A fitted model's guesses for materials that may not exist (not calculations).

ML-DFT (r2SCAN) predicts that Sr4Y9Nb5O30 [I41/amd] has a hole effective mass mh* of 3.23 m_0. ML-DFT (r2SCAN) gives Ca1 F7 Hf1 Tl1 [Cmcm, #63] a hole effective mass mh* of 5.6 m_0. ML-DFT (r2SCAN) gives Au1 Fr1 H3 [I4/mmm, #139] a hole effective mass mh* of 0.76 m_0. ML-r2SCAN+rVV10 gives Be4CuHN6 [P63mc] a hole effective mass mh* of 1.21 m_0. ML-r2SCAN+rVV10 gives B2 C8 F4 S6 [P21/c, #14] a hole effective mass mh* of 3.4 m_0. ML-DFT (r2SCAN) gives Cs2 Lu1 Mo4 O16 Sc1 [P-3m1, #164] a hole effective mass mh* of 7.5 m_0. ML-DFT (r2SCAN) predicts that Al1 Gd2 O12 Sc1 W2 [P-1, #2] has a hole effective mass mh* of 5.9 m_0. ML-r2SCAN+rVV10 predicts that C10H8Br2CdCl2Te2 [P21/c, #14] has a hole effective mass mh* of 2.77 m_0.